| compound | symmetry | theory | plasma frequency ω_p [eV] |
|---|---|---|---|
| Ir7Rh3 | C2/m, monoclinic | ML-DFT (r2SCAN) | 8.62 |